Calculated results with some random noise added

Task: estimate the approximate HSE06 result for V_Ge-As_Si in zinc-blende SiGe (an ordered alloy) (remark: As_Si–v_Ge(-1) can rearrange into a lower defect; v_Ge(-1) can rearrange into a lower defect).
Answer: Eb (energy released on pairing) for EF = Ev + Eg/2 1.38 eV

Task: estimate the approximate HSE06 result for O_As-C_As in B3 AlAs.
Answer: Eb (energy released on pairing) for C_As[-1] + O_As[+1] → (C_As-O_As)[0] 0.75 eV

Task: estimate the approximate HSE06 result for Y_Sn-In_Sn in alpha-SnO.
Answer: Eb (energy released on pairing) for In_Sn[-1] + Y_Sn[+1] → (In_Sn-Y_Sn)[0] 0.51 eV

Q: What does approximate HSE06 give for Ga_Sb-Be_Ga in zinc-blende GaSb (remark: Ga_Sb(0) may not be converged)?
A: The Eb (energy released on pairing) for Be_Ga[-1] + Ga_Sb[0] → (Be_Ga-Ga_Sb)[-1] is 0.6 eV.

Q: What does approximate HSE06 give for Nb_Mo-N_S in molybdenite (MoS₂) [P6₃/mmc]?
A: The Eb (energy released on pairing) for N_S[-1] + Nb_Mo[-1] → (N_S-Nb_Mo)[-2] is -0.49 eV.

Q: What does approximate HSE06 give for V_Ga-Se_As in zinc-blende GaAs (remark: v_Ga can rearrange into a lower defect)?
A: The Eb (energy released on pairing) for Se_As[+1] + V_Ga[-2] → (Se_As-V_Ga)[-1] is 1.15 eV.

Task: estimate the approximate HSE06 result for Ge_Si-Bi_Si in diamond cubic Si [Fd3̄m].
Answer: Eb (energy released on pairing) for p-type limit, EF = Ev 0.4 eV

Task: estimate the approximate HSE06 result for S on O's site next to interstitial O in α-quartz SiO2 [P3221].
Answer: Eb (energy released on pairing) for neutral pair from neutral constituents 3.09 eV

Q: What does approximate HSE06 give for Sr on Hf's site next to interstitial H in HfO2 [Pca21] (remark: the host may rearrange around Sr_Hf–H_i(+2); the host may rearrange around Sr_Hf(+1))?
A: The Eb (energy released on pairing) for Sr_Hf[+1] + Hᵢ[+1] → (Sr_Hf-Hᵢ)[+2] is -0.21 eV.

Q: What does approximate HSE06 give for O on F's site next to interstitial H in CaF2 [Fm-3m] (remark: the host may rearrange around O_F(+1))?
A: The Eb (energy released on pairing) for O_F[+1] + Hᵢ[+1] → (O_F-Hᵢ)[+2] is -0.34 eV.

Q: What does approximate HSE06 give for Ta_Zr-Ga_Zr in monoclinic ZrO₂ [P2₁/c]?
A: The Eb (energy released on pairing) for Ga_Zr[-1] + Ta_Zr[0] → (Ga_Zr-Ta_Zr)[-1] is 0.05 eV.

Task: estimate the approximate HSE06 result for In_Ga-F_O in β-Ga₂O₃.
Answer: Eb (energy released on pairing) for F_O[+1] + In_Ga[0] → (F_O-In_Ga)[+1] -0.25 eV

Task: estimate the approximate HSE06 result for F_O-B_Be in wurtzite BeO [P6₃mc] (remark: B_Be–F_O can rearrange into a lower defect).
Answer: Eb (energy released on pairing) for neutral pair from neutral constituents 2.78 eV

Task: estimate the approximate HSE06 result for Ga on Al's site next to Ge on Al's site in wurtzite AlN [P63mc].
Answer: Eb (energy released on pairing) for neutral pair from neutral constituents -0.17 eV

Task: estimate the approximate HSE06 result for Hᵢ-Hf_Ge in α-quartz GeO₂ [P3₁21] (remark: the host may rearrange around Hf_Ge–H_i(-1); the host may rearrange around H_i(-1)).
Answer: Eb (energy released on pairing) for n-type limit, EF = Ec 1.02 eV

Q: What does approximate HSE06 give for Mg on Al's site next to Si on Al's site in rhombohedral LaAlO3 [R-3c]?
A: The Eb (energy released on pairing) for Mg_Al[+1] + Si_Al[+1] → (Mg_Al-Si_Al)[+2] is 0.33 eV.